Estimates from a network trained on simulations for known or invented materials.

a-B48Fe36Hf16
functional: ML-r2SCAN
remark: a learned potential made the glass
formation energy: -0.2 eV/atom

Ca76Mg15Ti9 metallic glass
functional: ML-r2SCAN
remark: a learned potential made the glass
formation energy: 0.1 eV/atom

amorphous Si38Ba36Zr16Al10 oxide
functional: ML-r²SCAN+rVV10
remark: a learned potential made the glass
formation energy: -3.3 eV/atom

Fe73Ta15B12 metallic glass
functional: ML-r2SCAN
remark: a learned potential made the glass
formation energy: 0.1 eV/atom

Y50B37Co13 metallic glass
functional: ML-r2SCAN
remark: a learned potential made the glass
formation energy: -0.1 eV/atom

amorphous Ge46Se25Te29
functional: ML-r²SCAN+rVV10
remark: a learned potential made the glass
formation energy: 0.0 eV/atom

a-Al2O3-SiO2-B2O3 (molar ratio 33.8:49.6:16.5)
functional: ML-r²SCAN+rVV10
remark: a learned potential made the glass
formation energy: -2.9 eV/atom

amorphous Zn36Ga37In27 oxide
functional: ML-r²SCAN+rVV10
remark: a learned potential made the glass
formation energy: -1.8 eV/atom

a-P2O5-Al2O3 (molar ratio 73:27)
functional: ML-r²SCAN+rVV10
remark: a learned potential made the glass
formation energy: -2.6 eV/atom

a-La2O3-HfO2-Ta2O5-Y2O3 (molar ratio 48.7:31.9:11.8:7.6)
functional: ML-r²SCAN+rVV10
remark: a learned potential made the glass
formation energy: -3.7 eV/atom

a-B2O3-SiO2-HfO2-TiO2 (molar ratio 25:46.2:23.8:5)
functional: ML-r²SCAN+rVV10
remark: a learned potential made the glass
formation energy: -3.0 eV/atom

amorphous Ta72Al20Zn8 oxide
functional: ML-r²SCAN+rVV10
remark: a learned potential made the glass
formation energy: -3.0 eV/atom

amorphous As60Zn22Ge18 oxide
functional: ML-r²SCAN+rVV10
remark: a learned potential made the glass
formation energy: -1.6 eV/atom

a-B2O3-TiO2-ZrO2 (molar ratio 65.3:19.8:14.9)
functional: ML-r²SCAN+rVV10
remark: a learned potential made the glass
formation energy: -2.7 eV/atom

a-HfO2-Ta2O5-Y2O3 (molar ratio 60.1:28:11.9)
functional: ML-r²SCAN+rVV10
remark: a learned potential made the glass
formation energy: -3.5 eV/atom

amorphous Fe70Ni19Zr11
functional: ML-r2SCAN
remark: a learned potential made the glass
formation energy: 0.0 eV/atom

a-Si0.71Y0.2Zn0.09O0.53N0.86
functional: ML-r²SCAN+rVV10
remark: a learned potential made the glass
formation energy: -1.9 eV/atom

a-SiO2-MgO-P2O5 (molar ratio 71.4:26.5:2)
functional: ML-r²SCAN+rVV10
remark: a learned potential made the glass
formation energy: -2.9 eV/atom

a-HfO2-Sc2O3-Al2O3-La2O3 (molar ratio 66.7:19.3:7.3:6.7)
functional: ML-r²SCAN+rVV10
remark: a learned potential made the glass
formation energy: -3.7 eV/atom

a-Ba0.78Ti0.22O0.9N0.21
functional: ML-r²SCAN+rVV10
remark: a learned potential made the glass
formation energy: -2.7 eV/atom

a-Sn0.93Sc0.07O0.79N0.79
functional: ML-r²SCAN+rVV10
remark: a learned potential made the glass
formation energy: -1.0 eV/atom

a-Al0.74B0.26O1.02N0.32
functional: ML-r²SCAN+rVV10
remark: a learned potential made the glass
formation energy: -2.6 eV/atom

a-Ta83N17 (mass density 2.149 g cm⁻³)
functional: ML-r²SCAN+rVV10
remark: a learned potential made the glass
formation energy: -0.2 eV/atom

amorphous Co61Y23B16
functional: ML-r2SCAN
remark: a learned potential made the glass
formation energy: 0.0 eV/atom